# Approximate values from a learned model (not first-principles results)

Crystal, Space group, Theory, Reflectance at 450 nm [%]
NiTi2As2, P63/mmc, ML-DFT (r2SCAN), 46.1
GaCo2Hf2, P4/mbm, ML-DFT (r2SCAN), 52.5
P3Sb, Fm-3m, ML-DFT (r2SCAN), 67.3
CuCeOP, P4/nmm, ML-DFT (r2SCAN), 36.2
RuAg5Zn6, Immm, ML-DFT (r2SCAN), 57.9
PdIr3Sr2Sb4, P-4m2, ML-DFT (r2SCAN), 34.0
Ir2ZnGa3, Cm, ML-DFT (r2SCAN), 43.4
La2Rh2Hf3, C2/m, ML-DFT (r2SCAN), 50.5
YbBaS2, R-3m, ML-r2SCAN+rVV10, 13.6
Ca12In21Si20Bi3, Fmm2, ML-DFT (r2SCAN), 58.6
ZnMg3Sr6, P21/m, ML-DFT (r2SCAN), 55.2
Zr4MnCo2PdPt, R3, ML-DFT (r2SCAN), 50.7
Mn6CoIr, Cmmm, ML-DFT (r2SCAN), 55.7
Au7In2Pt2, C2/m, ML-DFT (r2SCAN), 54.5
LaRuGa2, Cmcm, ML-DFT (r2SCAN), 49.0
SrLaZnSb, Amm2, ML-DFT (r2SCAN), 40.2
RhPtGaZn2AlTi2, F-43m, ML-DFT (r2SCAN), 45.5
Cu5Sc, P6/mmm, ML-DFT (r2SCAN), 52.9
PtY8Te4S3, R-3m, ML-DFT (r2SCAN), 25.4
Pd4ScGe4, I4/mmm, ML-DFT (r2SCAN), 56.9
Ru2AlNbMn, P-1, ML-DFT (r2SCAN), 55.8
Y5Zr15Si8SnGe3, I4/mcm, ML-DFT (r2SCAN), 44.6
Rh4Ga4ScMg3Y2, P3m1, ML-DFT (r2SCAN), 49.8
SnAlNb2, P21/m, ML-DFT (r2SCAN), 47.6
Pd5Ga, P6/mmm, ML-DFT (r2SCAN), 58.6
Mg2AlCu2, R-3m, ML-DFT (r2SCAN), 67.7
Cu4NiZr3, P4/mmm, ML-DFT (r2SCAN), 46.8
BaNi3RuB, P6/mmm, ML-DFT (r2SCAN), 52.8
Fe5Sc4Y, P4/mmm, ML-DFT (r2SCAN), 43.1
MoCa3B3, P63/m, ML-r2SCAN+rVV10, 41.5
Co3GeO, Cmcm, ML-DFT (r2SCAN), 48.3
Ir6Sr2GeTe, C2/m, ML-DFT (r2SCAN), 53.9